tetragonal barium indium oxide (Ba7In3O2) (space group I4/mmm) by ML-r²SCAN+rVV10 → predicted bandgap 0.00 eV
monoclinic LaCsP2S6 (space group P21/c) by ML-DFT-r2SCAN → electron effective mass m* 9.2 m₀